Estimates for ideal, clean interfaces

Within estimated r2SCAN+rVV10, Pb(001) on ThO2(111) (fluorite structure) (remark: this method failed a lab check: a work of adhesion's change between two substrates) is found to have an ideal work of separation of 0.4 J/m².
Within estimated r2SCAN+rVV10, Mo$_2$B(211)/YGe$_3$(001) is found to have an ideal work of separation of 3.1 J/m².
Sc$_2$C(0001)/SrPd$_5$(10-10) was studied in estimated r2SCAN+rVV10, where its ideal work of separation equals 4.2 J/m².
Within estimated r2SCAN+rVV10, YSi(111)/BeAl$_2$O$_4$(100) (remark: this method failed a lab check: work of separation) is found to have an ideal work of separation of 1.7 J/m².